compound, symmetry, case, method, remark, (+1/0) thermodynamic transition level above the valence band edge [eV]
tetragonal MoCaO₄, "I4₁/a, No. 88", iron dopant on a calcium site, ML-HSE, further charges may be stable, 2.15
monoclinic C₁₅H₁₄O₇, "P2₁, No. 4", chlorine dopant on an oxygen site, ML-HSE, further charges may be stable, 2.00